Estimates from a network trained on simulations for known or invented materials:

Formula & Symmetry & Case & Method & Phonon thermal conductivity (κ$_{ph}$) [W/m-K] \\
\hline
SrAg(SO3)2 & C2/c & at 300 K & ML-r2SCAN & 1.53 \\
KSbS & Cmcm, no. 63 & temp. 300 K & ML-r2SCAN+rVV10 & 1.12 \\
Ni$_{2}$OF$_{4}$ & C2/c, no. 15 & temp. 300 K & ML-r2SCAN+U & 4.7 \\
Ca4Y3Ag3O10 & Cmc21 & at 300 K & ML-r2SCAN & 2.44 \\
Zn2GeO4 & Pnma & at 300 K & ML-r2SCAN & 9.7 \\
Cs$_{2}$AgAu$_{12}$Cl$_{13}$ & C2/m, no. 12 & temp. 300 K & ML-r2SCAN & 0.37 \\
Ag$_{2}$FeGaO$_{4}$ & P-3m1, no. 164 & temp. 300 K & ML-r2SCAN+U & 21.7 \\
Ba$_{3}$MgHfN$_{4}$ & Pnna, no. 52 & temp. 300 K & ML-r2SCAN & 2.05 \\
MgCoVF$_{6}$ & P4$_{2}$nm, no. 102 & temp. 300 K & ML-r2SCAN+U & 8.5 \\
BaY$_{2}$Te$_{4}$ & Pnma, no. 62 & temp. 300 K & ML-r2SCAN+rVV10 & 1.76 \\
NaAuS & Cmcm, no. 63 & temp. 300 K & ML-r2SCAN+rVV10 & 1.72 \\
MgAs2N4 & R-3 & at 300 K & ML-r2SCAN & 23.9 \\
MgMnF$_{5}$ & P-1, no. 2 & temp. 300 K & ML-r2SCAN+U & 3.29 \\
BaY2SnSe6 & P-1 & at 300 K & ML-r2SCAN+rVV10 & 0.92 \\
Na$_{3}$Mn$_{2}$TaO$_{6}$ & C2/m, no. 12 & temp. 300 K & ML-r2SCAN+U & 4.3 \\
Cr$_{3}$GaAgSbSe$_{8}$ & P2/m, no. 10 & temp. 300 K & ML-r2SCAN & 2.27 \\